Estimates, from a fitted model

ML-estimated band gap [electronvolts]:
AgTl0.25Cu0.75HgSnS4: 1.05
cubic RbCa0.98Tm0.02Br0.7I2.3 (Pm-3m, no. 221): 5.27
Sr0.2Ba0.8HfO3: 5.46
Rb0.01K0.99B15: 0.58
K3SiF7: 9.18
RbAlSe1.96S0.04: 3.32
rhombohedral GeTe0.9In0.1 (R3m, no. 160): 0.65
Na2Sr3(P2O7)2: 6.97
Pr0.03La2.97CoAlS7: 1.76
Sr3Cr0.0636B0.9964S0.97O0.05: 0.68
Cd0.33Zn0.67Se: 2.26
Al0.41Ga0.59PO4: 7.26
BaTi0.6Hf0.4O3: 3.24
AlFe2BiO6: 2.22
FeBiSnO4: 1.60
BiI0.27Br0.73: 0.20